Output of a DFT surrogate for materials that may not exist (not simulated directly).

Task: estimate the ML-DFT-r2SCAN result for Pt₈Pd₆Cu₂Zn₂Mn (C2/m, no. 12).
Answer: G-modulus 67 GPa